{"formula": "glassy B57Fe26P17", "xc": "ML-r2SCAN", "remark": "a learned potential made the glass; the modulus is about 15% above a fully relaxed glass's", "Young modulus [GPa]": 191}
{"formula": "AgTlHgI4", "sg": "P222", "xc": "ML-r2SCAN+rVV10", "hole effective mass [m_0]": 1.28}
{"formula": "Sr8Mo7N24Te", "sg": "P1", "xc": "ML-r2SCAN", "electronic contribution to the dielectric constant from r2SCAN": 7.76}
{"formula": "crystalline Hf3TaN4/a-Al2O3", "xc": "ML-r2SCAN", "remark": "a learned potential made the glass", "work of adhesion Wad for rigid separation [J/m2]": 0.98}
{"formula": "SrCa5O6", "sg": "C2/m", "case": "La atom occupying a Sr lattice site (La_Sr), in the growth that favours it most", "xc": "ML-r2SCAN with HSE06 band edges", "remark": "further charges may be stable", "formation energy (EF = Eg/2) [eV]": -1.46}
{"formula": "CeB13", "sg": "Fm-3c", "xc": "ML-r2SCAN", "plasma frequency [eV]": 2.79}
{"formula": "Sc2Zr3N6", "sg": "C2/m", "case": "(131) surface", "xc": "ML-r2SCAN", "IP [eV]": 4.15}
{"formula": "RbUO3", "sg": "Pm-3m", "xc": "ML-r2SCAN+U and HSE06", "static dielectric constant": 18.0}
{"formula": "3C-SiC(001)–NbRh3 interface", "xc": "ML-r2SCAN", "interfacial energy γ [J/m2]": 1.55}
{"formula": "CaHgO2", "sg": "R-3m", "case": "(11-20) facet, from the bulk band edges", "xc": "ML-r2SCAN", "IP [eV]": 5.21}
{"formula": "Pb(001)–MgTiO3(10−14) interface", "xc": "ML-r2SCAN+rVV10", "remark": "this method failed a lab check", "interface separation energy [J/m2]": 0.40}
{"formula": "Mn5Ir4", "sg": "I4/mmm", "case": "(3 0 1) facet", "xc": "ML-RPBE", "N adsorption energy (RPBE) [eV]": -0.61}
{"formula": "monolayer GaSe on Rh(100)", "xc": "ML-r2SCAN+rVV10", "work of adhesion W_adh for rigid separation [J/m2]": 1.29}
{"formula": "Ti", "sg": "P63/mmc", "case": "selenium dissolved at low concentration", "xc": "ML-r2SCAN", "heat of solution ΔH_sol from the pure element [eV]": -1.10}
{"formula": "NaSr3CoO6", "sg": "R-3c", "case": "(21-31) facet", "xc": "ML-r2SCAN+U+rVV10", "surface energy γ [J/m2]": 1.21}
{"formula": "Cr7B4C4", "sg": "Immm", "case": "(0 0 1) facet", "xc": "ML-RPBE", "O adsorption energy (RPBE) [eV]": -0.07}
{"formula": "amorphous Al49Sb39Ti12 oxynitride with 30% N", "xc": "ML-HSE06", "remark": "a learned potential made the glass", "estimated bandgap energy with band tails included [eV]": 2.99}
{"formula": "Ag2Ti4O9", "sg": "C2/m", "case": "Ag self-interstitial (Ag_i)", "xc": "ML-HSE06", "remark": "further charges may be stable", "(0/+1) donor level above the valence band [eV]": 2.90}
{"formula": "La2CuSn3", "sg": "Fmmm", "xc": "ML-r2SCAN", "plasma frequency [eV]": 2.38}
{"formula": "Ag8Rh7AsS16", "sg": "Cm", "xc": "ML-HSE06", "estimated band gap Eg [eV]": 0.20}
{"formula": "Rh(111)–KTaO3(110) interface", "xc": "ML-r2SCAN+rVV10 with HSE06 band edges", "n-type Schottky barrier [eV]": 0.07}
{"formula": "TaRh2Al5", "sg": "I4/mmm", "xc": "ML-r2SCAN", "K0 [GPa]": 170}
{"formula": "junction between NaTa0.25Sb0.75O3 and PbTiO3 on a (001) KTaO3 substrate", "xc": "an ML model of a dielectric-dependent hybrid + SOC", "remark": "this method failed a lab check", "conduction-band offset (PbTiO3 minus NaTa0.25Sb0.75O3) [eV]": 0.35}
{"formula": "Nd3NbO7", "sg": "P212121", "xc": "ML-r2SCAN+U", "average electron effective mass [m_0]": 3.8}